Estimates, from a fitted model

Columns: ML-estimated Young's modulus [GPa]; ML-estimated highest zone-centre phonon frequency [cm^-1]; ML-estimated enthalpy of formation ΔH_f [eV/atom]; ML-estimated volume per atom V₀ [Å³]
Gd3Sc2Tl9Zn18Co6: 108, 260, -0.21, 17.69
ZnGd2Ge2: 129, 240, -0.79, 21.6
hexagonal Si2TbS (space group P63/mmc, #194): 130, 400, -1.10, 19.56
GaSi2: 111, 420, 0.00, 18.53
Ti4NbGe4N: 264, 520, -0.88, 14.62
Co2ZrMgSb2: 148, 300, -0.53, 18.49
MnScCu2: 117, 250, -0.21, 14.83
Ta0.7V0.3Ge: 242, 330, -0.33, 16.02
Eu3Si2Pt7 (space group R-3m): 142, 300, -1.00, 18.51
cubic Ta0.4V0.6C (space group Fm-3m, #225): 489, 720, -0.62, 10.01
CrAu2: 114, 190, -0.08, 16.37
Nb0.4Ti0.6C0.964: 499, 670, -0.92, 10.68
Fe3InN: 243, 580, -0.08, 11.72
cubic Cu4Ba15 (space group I-43d, #220): 14.7, 110, -0.02, 50.9
SrOHBr: 35.7, 2600, -2.24, 19.29
CsSb3: 17.4, 200, -0.27, 43.1